Predictions of a model fitted to DFT for materials that may not exist (not first-principles results).

tetragonal SrY4Pd5 (P4/mmm, No. 123), (102) facet by an ML model of the study of adsorption in HSE06 (starting from r2SCAN's structures) → energy of hydrogen adsorption with the Heyd–Scuseria–Ernzerhof (HSE06) functional -0.69 eV
monoclinic CdSnSbP (Cc, No. 9), (010) facet by an ML model of the study of adsorption in HSE06+D4 (starting from r2SCAN+rVV10's structures) → energy of adsorption of sulfur from D4-corrected HSE06 -0.22 eV
HfTi2Be6O12 (P21), (110) surface by an ML model of the study of adsorption in HSE06 (starting from r2SCAN's structures) → energy of adsorption of CO from the Heyd–Scuseria–Ernzerhof (HSE06) functional -0.56 eV
tetragonal ZrNi2ZnMg4 (I4/mmm, No. 139), (114) facet by ML-r2SCAN → r2SCAN-calculated fluorine adsorption energy ΔE_F -2.53 eV
ScRhGe2 (P21/m), (011) surface by an ML model of the study of adsorption in HSE06+D4 (starting from r2SCAN's structures) → energy of adsorption of CO from the D4-corrected HSE06 hybrid functional -1.48 eV
tetragonal Sn3Pt4Ga (I4/mmm, No. 139), (114) facet by an ML model of the study of adsorption in HSE06+D4 (starting from r2SCAN's structures) → energy of adsorption of hydrogen from D4-corrected HSE06 -0.40 eV
orthorhombic CaRh2Sn4 (Pnma, No. 62), (100) facet by ML-BEEF-vdW, on RPBE's structures → BEEF-vdW adsorption energy of HCOO -2.42 eV
orthorhombic Co6Ag5Sn (Immm, No. 71), (123) facet by ML-RPBE → O adsorption energy (RPBE) 0.22 eV
cubic ScP (Fm-3m, No. 225), (211) facet by an ML model of the study of adsorption in HSE06+D4 (starting from r2SCAN's structures) → energy of adsorption of oxygen from D4-corrected HSE06 -0.43 eV
tetragonal Sc2HfN3 (I4/mmm, No. 139), (001) facet by ML-RPBE → O adsorption energy (RPBE) -0.25 eV
orthorhombic Pt3Sc2 (Cmcm, No. 63), (110) facet by an ML model of the study of adsorption in HSE06 (starting from r2SCAN+rVV10's structures) → energy of adsorption of CO from the Heyd–Scuseria–Ernzerhof (HSE06) functional -1.40 eV
HfV2Mo (Immm), (100) surface by ML-RPBE → H adsorption energy (RPBE) -0.82 eV
monoclinic Sr6Cu23 (P2, No. 3), (111) facet by ML-RPBE → N adsorption energy (RPBE) 0.17 eV
monoclinic KTmAgO2 (Pc, No. 7), (010) facet by ML-RPBE → O adsorption energy (RPBE) 0.95 eV
monoclinic CoInSn (P2/m, No. 10), (001) facet by ML-RPBE → adsorption energy of CH3 calculated with the RPBE functional 0.93 eV
hexagonal Ba2LaAg6 (P6/mmm, No. 191), (10-12) facet by ML-RPBE → H adsorption energy (RPBE) -0.25 eV
tetragonal ZrCu (I41/amd, No. 141), (001) facet by ML-r2SCAN → r2SCAN-calculated fluorine adsorption energy ΔE_F -2.49 eV
monoclinic Zr2NiZn3 (Cm, No. 8), (20-1) facet by an ML model of the study of adsorption in HSE06+D4 (starting from r2SCAN's structures) → energy of adsorption of fluorine from D4-corrected HSE06 -2.36 eV
tetragonal LiNiIn4 (I4/mcm, No. 140), (211) facet by ML-RPBE → adsorption energy of OH calculated with the RPBE functional -0.54 eV
tetragonal HfO2 (P42/nmc, No. 137), (101) facet by ML-RPBE → adsorption energy of OH calculated with the RPBE functional 1.51 eV
tetragonal Si2AlP (I-42d, No. 122), (101) facet by ML-r2SCAN → CO adsorption energy (r2SCAN) -1.04 eV
Mg3Ni2Ge3 (Cmcm), (010) surface by an ML model of the study of adsorption in HSE06 (starting from r2SCAN's structures) → energy of chlorine adsorption with the Heyd–Scuseria–Ernzerhof (HSE06) functional -1.62 eV
Hf3FeN (Cmcm), (010) surface by an ML model of the study of adsorption in HSE06+D4 (starting from r2SCAN's structures) → energy of adsorption of CO from the D4-corrected HSE06 hybrid functional -3.37 eV
orthorhombic B4AsP3 (Amm2, No. 38), (010) facet by ML-RPBE → N adsorption energy (RPBE) 0.64 eV